# Neural-network predictions for possibly hypothetical materials (not simulated directly)

* BeGeAsP (space group #9), phosphorus vacancy defect: ML-r2SCAN with HSE06 band edges (remark: further charges may be stable) (0/-1) charge transition level above the VBM 0.9 eV
* Rb2(H3PO4)(SO4) (space group Pc): ML-DFT-r2SCAN high-frequency dielectric constant 2.2
* fcc aluminum, Co in dilute solid solution: ML-DFT-r2SCAN impurity solution energy relative to its pure element -0.7 eV
* TiC/CdZnTe2(110) metal-semiconductor junction: ML-DFT-r2SCAN specific interfacial energy 0.9 J m⁻²
* CsAg2VO4(110) (space group #122): ML-r2SCAN+rVV10 valence band maximum below the vacuum level 5.0 eV
* NbAu2(0001) (space group #191): an ML model of the study of adsorption in HSE06 (starting from r2SCAN's structures) energy of hydrogen adsorption with the Heyd–Scuseria–Ernzerhof (HSE06) functional -0.3 eV
* InGaAs (31.25% In)/Al0.9375Ga0.0625As0.6875P0.3125 heterojunction (substrate: GaAs(001)): ML-HSE06 + SOC (remark: this method failed a lab check) conduction-band offset (Al0.9375Ga0.0625As0.6875P0.3125 minus In0.3125Ga0.6875As) 0.3 eV
* LiCu3Cd6C4S14 (space group #5), dysprosium dopant on a cadmium site: an ML model of the study of a defect (r2SCAN, against HSE06's band edges) (remark: further charges may be stable) ΔEf of the defect at midgap under optimal growth conditions for its formation 1.7 eV